Learned estimates of DFT results for materials that may not exist:

film of CuAu(101) on anti-rutile-structured dititanium nitride (101) by ML-r2SCAN+rVV10 (remark: this method failed a lab check) → contact angle θ 11 °
film of lead(111) on β-NaFeO2-structured magnesium silicon nitride (100) by ML-r2SCAN+rVV10 (remark: this method failed a lab check) → contact angle θ 1 °
V(110) on ZnWO4(010) (wolframite structure) by ML-r2SCAN+rVV10 (remark: this method failed a lab check) → contact angle θ 95 °
film of chromium(110) on fluorite-structured ceria(110) by ML-r2SCAN+rVV10 (remark: this method failed a lab check) → contact angle θ 102 °